Read every value below as a machine-learned estimate of what the stated method would give, not as a calculation or measurement. Some random noise has been added.

When one Ru atom in an interstitial position at the interface that SiGe(001) forms with HfGe (remark: an idealized interface) is treated with ML-predicted r2SCAN, the solute segregation energy (energy with the dopant at its preferred interface site less that with it in the semiconductor) is about -1.9 eV.
System: substitutional In at the plane of contact between NbS and Si(001) (remark: an idealized interface); functional: ML-predicted r2SCAN; energy of segregation (dopant at the optimal interface site minus dopant in the semiconductor): about -2.4 eV.
Our ML-predicted r2SCAN estimate of the interface segregation energy (lowest-energy interface site minus semiconductor bulk site) for one Nb atom in an interstitial position at the interface between Er5Si3 and Si(001) (remark: an idealized interface) is -2.6 eV.
The ML-predicted r2SCAN data give the dopant segregation energy for an extra Zn atom between lattice sites at the buried interface of Ta5B6-covered Si(110) (remark: an idealized interface) as -2.0 eV.
The bulk-to-interface transfer energy (dopant energy at the best interface site minus that in the semiconductor) for amorphous Al2Mg2O5 on Si(001) with substitutional Ge on the Si site at the interface (remark: an idealized interface; a learned potential made the glass), according to ML-predicted r2SCAN, is about -0.08 eV.
The ML-predicted r2SCAN prediction for the interfacial segregation energy (energy at the preferred interface site, taking the semiconductor interior as zero) of the Sc5Si3/SiGe(001) heterointerface hosting substitutional Sb (remark: an idealized interface) is -0.9 eV.
With exchange and correlation described by ML-predicted r2SCAN, the energy of segregation (dopant at the optimal interface site minus dopant in the semiconductor) for one Ni atom in an interstitial position at the interface that Si(001) forms with amorphous In0.8Nb0.2O1.7 (remark: an idealized interface; a learned potential made the glass) is about -0.6 eV.
This section concerns Sb on the Si sublattice where AgZn meets Si(111) (remark: an idealized interface), whose energy of segregation (dopant at the optimal interface site minus dopant in the semiconductor) in ML-predicted r2SCAN is -1.53 eV.
The ML-predicted r2SCAN best-site segregation energy (interface minus semiconductor interior) for Zr at an interstitial site at the interface between Os (hcp) and Si(001) (remark: an idealized interface) is -2.4 eV.
The predicted segregation energy (minimum dopant energy over interface sites minus its energy within the semiconductor) for the Ga_Si substitutional defect where Hf2Cu (relaxed from COD 1524980) meets Si(001) (remark: an idealized interface), using ML-predicted r2SCAN, is -1.3 eV.
The value we adopt for the ML-predicted r2SCAN segregation energy (best interface site versus semiconductor bulk, negative values favour pile-up) of one Pd atom in an interstitial position at the plane of contact between TaPd3 (relaxed from COD 1523443) and Ge(001) (remark: an idealized interface) is -1.1 eV.
In this work, the energy of segregation (dopant at the optimal interface site minus dopant in the semiconductor) for one Fe atom in an interstitial position at the boundary between Si(001) and a film of YSb (remark: an idealized interface) at the ML-predicted r2SCAN level is -1.8 eV.
Evaluating the interface segregation energy (lowest-energy interface site minus semiconductor bulk site) for substitutional S on the Si site placed at the ScGe-on-Si(001) interface (remark: an idealized interface) with ML-predicted r2SCAN gives -3.98 eV.
For the segregation energy (energy change on moving the dopant from inside the semiconductor to its most stable interface site) of Be at a site normally held by Si at the boundary between SiGe(001) and a film of CaGe (CrB type) (remark: an idealized interface), ML-predicted r2SCAN yields about -1.0 eV.
